Estimates, from a fitted model

Columns: ML-estimated atomic volume [Å³]; ML-estimated formation enthalpy [eV/atom]; ML-estimated Debye temperature [K]; ML-estimated Young's modulus [GPa]
ErPtSi2 is 17.4 -0.98 333 171
Ag3RbSe5Tb2 is 26 -1.25 198 57
DyO6SbSr2 is 14.1 -3.03 456 186
F13H18N3O6Sn3 is 9.3 -1.49 318 32.5
CdAsH5C4N2O4 is 11.5 -0.52 254 22.9
Cl2O4Sr2Zn3 is 17.4 -2.34 297 74
Ca0.4Er0.6TiSi is 20 -0.66 359 129
As3F8 is 16.3 -2.13 195 18.7
As3B4H12MnN2O8 is 10.4 -1.14 325 35.1
V2Si2Pt is 13.6 -0.62 436 260
IMoNa3O4 is 19.0 -2.00 252 36.5
FeSbSe is 18.1 -0.28 407 202
F19Pb5Rh3 is 14.3 -2.12 230 58
Mg10Ti3H4O18 is 9.3 -2.80 695 207
Cl5ReSc2 is 24 -1.89 212 42.2
GePZr3 (Cmcm, No. 63) is 18.6 -1.17 373 212
Co2H2O5Sr3 is 12.7 -2.10 373 113
Al3CeFe4O12 (R32, No. 155) is 10.1 -2.63 621 244
CeGePt3 is 18.5 -0.97 213 143
Eu2H2W3Se2O17 is 13.0 -2.08 309 84
TiSn0.9Si0.1Sb (Fddd) is 21 -0.46 298 136
SrSi2Se4 is 26 -1.10 222 44.5
BiO7SSb is 13.3 -1.50 335 93
C2F6IrO2P is 15.8 -1.81 178 16.0
Cs2F6Te (Fm-3m, No. 225) is 21 -2.56 147 18.3
F6Na2O3Ta2 is 13.9 -3.19 277 64
B3Rb3S10 is 24 -0.80 203 20.2
Co2F2GeRb4 is 28 -1.23 166 26.7
Ho2O11Se4 is 14.6 -1.88 264 54
C4Cl21Cs3Mo10 is 25 -1.04 158 22.7
O6SbSn2 is 11.9 -1.86 522 246
PtS2Tl2 is 24 -0.39 140 36.5